ML-PBEsol + spin-orbit coupling gives Ac<sub>3</sub>CuGa<sub>2</sub> [Cmcm] a resistivity ρ at 300 K of 132 μΩ cm. ML-r²SCAN+rVV10 gives the (103) surface of C11H10O2 [P21] (from the bulk band edges) an ionization potential of 5.55 eV. ML-r²SCAN+rVV10 gives Ag<sub>2</sub>InGaTe<sub>2</sub>S<sub>2</sub> [R3] (remark: without LO-TO splitting) a highest-frequency Γ mode without LO–TO splitting of 323 cm^-1. ML-r2SCAN meta-GGA predicts that Ca<sub>3</sub>Y<sub>3</sub>TiIn<sub>3</sub>AgPt<sub>3</sub> [P4/mmm] has a plasma energy ħω_p of 3.19 eV. ML-r²SCAN+rVV10 gives strontium hydride chloride (001) (P4/nmm) with a calcium peroxide (001) (I4/mmm) overlayer (remark: this method failed a lab check) a work of separation of 0.29 J/m2. ML-r²SCAN+rVV10 gives Si<sub>8</sub>Ir<sub>3</sub>AsTe<sub>4</sub> [R3m] a formation enthalpy of -0.25 eV atom⁻¹. an ML model of the study of a defect (r²SCAN, against HSE06's band edges) gives a hydrogen interstitial defect (H<sub>i</sub>) in BiSbO<sub>2</sub>S [P2<sub>1</sub>] (remark: further charges may be stable) a ΔE<sub>f</sub> of the defect at midgap under optimal growth conditions for its formation of 0.59 eV. ML-r2SCAN meta-GGA gives the (001) surface of La<sub>7</sub>Zr<sub>14</sub>Sc<sub>2</sub>Zn [I4<sub>1</sub>/a] a surface energy per unit area of 0.99 J/m2. ML-r²SCAN+U predicts that the (100) surface of NiO [Fm-3m] has an ionization potential of 5.21 eV. ML-r2SCAN meta-GGA gives the neutral zinc vacancy (V<sub>Zn</sub>) in Zn<sub>2</sub>TeS [Pca2<sub>1</sub>] (Zn-rich limit) a defect formation energy of 3.02 eV. ML-r2SCAN meta-GGA predicts that Ba<sub>3</sub>Zn<sub>3</sub>PdAu<sub>2</sub> [Pm] has an estimated band gap of 0.00 eV. ML-r2SCAN meta-GGA gives Ba<sub>2</sub>SrAl<sub>2</sub>N<sub>4</sub> [Pnma] (at a temperature of 300 K) an isotopically pure κ<sub>ph</sub> of 3.4 W/mK. ML-HSE06 + spin-orbit coupling predicts that an In<sub>0.5625</sub>Al<sub>0.1875</sub>Ga<sub>0.25</sub>As<sub>0.8125</sub>P<sub>0.1875</sub>/Ga<sub>0.1875</sub>In<sub>0.8125</sub>P heterostructure, (001) orientation, at the in-plane lattice constant of In<sub>0.25</sub>Al<sub>0.75</sub>As (remark: this method failed a lab check) has a barrier height for electrons going from the first layer to the second layer of 0.09 eV. ML-BEEF-vdW, on RPBE's structures gives the (100) surface of Li2MnPt9 [P4/mmm] an adsorption energy ΔE_S calculated with the BEEF-vdW functional of -1.98 eV. ML-r2SCAN meta-GGA gives La<sub>2</sub>Mn<sub>2</sub>V<sub>3</sub>Ga<sub>4</sub>Ni<sub>2</sub> [R-3m] a plasma energy ħω_p of 1.82 eV. an ML model of a dielectric-dependent hybrid + spin-orbit coupling gives a BaTi<sub>0.25</sub>Zr<sub>0.75</sub>O<sub>3</sub>/lanthanum scandate heterostructure, (001) orientation, at the in-plane lattice constant of Ca<sub>0.5</sub>Pb<sub>0.5</sub>HfO<sub>3</sub> (remark: this method failed a lab check) a barrier height for electrons going from the first layer to the second layer of 2.04 eV.